Learned estimates of DFT results for known or invented materials (not simulated directly):

We ran ML-DFT (r2SCAN) on ZrCuAs<sub>2</sub> (space group P4/nmm, no. 129) and found that its interband ε2 (1.25 eV) is 26.3. We ran ML-DFT (r2SCAN) on Zn<sub>9</sub>SiTe<sub>4</sub>O<sub>23</sub> (space group Pmc2<sub>1</sub>, no. 26) (T = 300 K) and found that its lattice thermal conductivity in 100 nm grains is 1.83 W/(m K). We ran ML-r2SCAN with HSE06's shift on amorphous Si42Al22Ti19Te17 oxide (remark: a learned potential made the glass; this method failed a lab check) and found that its refractive index at 633 nm is 1.758. When ordered Hf<sub>1.5</sub>Ti<sub>1.5</sub>GaAu<sub>2</sub> (space group Pmmn, no. 59) is calculated with ML-DFT (r2SCAN), the interband ε2 (2 eV) is 19.6. We ran ML-r2SCAN+U on Mn2AsW3O15 (space group P1) and found that its magnon bandwidth is 12.7 meV. We ran ML-r2SCAN+rVV10 with HSE06 band edges on P63/mmc MoS2(0001) on Fm-3m KCl(100), fit 2 and found that its conduction offset (film less substrate) is -3.58 eV. We ran ML-r2SCAN+rVV10 on RbY<sub>3</sub>F<sub>10</sub> (space group Fm-3m, no. 225) and found that its distance to the next conduction band is 0.27 eV. When CrGa<sub>12</sub> (space group I4/mmm, no. 139) is calculated with ML-DFT (r2SCAN), the vibrational free energy (200 K) is -8.0 meV/atom. We ran ML-DFT (r2SCAN) on C<sub>2</sub>H<sub>6</sub>N<sub>8</sub>O<sub>3</sub>Pb (space group P2<sub>1</sub>/c, no. 14) (T = 300 K) and found that its median speed (heat carriers) is 1.81 km/s. When ZrRh<sub>2</sub>ZnAl<sub>4</sub> (space group I4/mmm, no. 139) is calculated with ML-DFT (r2SCAN), the elastic constant (C12) is 86 GPa. When SrMg<sub>2</sub>Al<sub>2</sub>Si<sub>2</sub> (space group R-3m, no. 166) is calculated with ML-DFT (r2SCAN), the reflectance (650 nm) is 49.3 %. When orthorhombic HfSi(001) on a triclinic HfZrO<sub>4</sub>(001) [baddeleyite (001)] substrate is calculated with ML-r2SCAN+rVV10 with HSE06 band edges (remark: this method failed a lab check), the hole barrier is 4.33 eV.